## triclinic C15H6ClF4N (P-1)
ML-r²SCAN+rVV10 results
hole mass: 6.8 m_e

## amorphous Al2Ti2O7/InGaAs2 insulator-semiconductor interface
ML-r²SCAN with hybrid band edges results
remark: a learned potential made the glass; this method failed a lab check
electron barrier: 1.91 eV

## amorphous Ge87Sb13 oxide
ML-r²SCAN+rVV10 results
remark: a learned potential made the glass
formation energy: -1.66 eV/atom

## monoclinic Cs2LuP2S7 (C2)
ML-r²SCAN+rVV10 results
remark: without LO-TO splitting
highest zone-center phonon frequency: 622 cm-1

## tetragonal Rh4AuIn5(111) slab (P4/mmm)
an ML model of the study of adsorption in HSE06+D4 (starting from r²SCAN's structures) results
adsorption energy of Cl by HSE06+D4: -1.06 eV

## amorphous As16Ge9Se41S34
ML-r²SCAN+D3 results
remark: a learned potential made the glass
formation energy: -0.05 eV/atom

## amorphous B56Ti44 oxynitride with 21% N
ML-r2SCAN meta-GGA results
remark: a learned potential made the glass
static dielectric constant: 13.2

## Mn5Sn2S7 (P-6m2), neutral S vacancy, S-rich
ML-r2SCAN meta-GGA results
formation energy: 2.27 eV

## NaTi2 (Fd-3m), (211) surface
ML-r2SCAN meta-GGA results
surface energy: 0.87 J/m2

## F-43m ZnTe(110) on I4/mmm Ba2ZrO4(001)
ML-r²SCAN+rVV10 with HSE06 band edges results
valence offset (film less substrate): 1.47 eV

## double perovskite Sr2ErMoO6(010) slab
ML-r2SCAN meta-GGA results
surface energy: 1.17 J/m2

## tetragonal Y2SiSnAs2 (I4/mmm)
ML-r2SCAN meta-GGA results
estimated band gap: 0.00 eV

## MgB9N(0001) (R-3m)/GaSb(111)A (F-43m) junction
ML-r²SCAN+rVV10 with HSE06 band edges results
valence offset (film less substrate): -0.96 eV

## F-43m ScPtSb(110) on Fm-3m SnF3(100)
ML-r²SCAN+rVV10 results
remark: this method failed a lab check
work of separation: 1.09 J/m²

## trigonal SrMg3I8N8 (P321)
ML-r2SCAN meta-GGA results
electronic permittivity: 3.53

## In(101) on Sr-ended SrZrO3(101) (orthorhombic perovskite structure)
ML-r²SCAN+rVV10 with HSE06 band edges results
electron barrier: 1.53 eV